{"compound": "Cr4As3", "space_group": "Cm", "system": "(010) surface", "method": "an ML model of the study of adsorption in HSE06 (starting from r2SCAN+rVV10's structures)", "energy of hydrogen adsorption with the Heyd–Scuseria–Ernzerhof (HSE06) functional [eV]": -0.34}
{"compound": "(001)-oriented CaPtSn2 surface", "space_group": "Immm, #71", "method": "ML-RPBE", "RPBE adsorption energy of CH3 [eV]": 0.85}